Ni₃AuN (space group Pm-3m, No. 221), (111) slab | ML-r²SCAN | WF 5.36 eV
Co4Si3Sb6Te3 (space group R-3) | ML-r²SCAN | predicted band gap 0.66 eV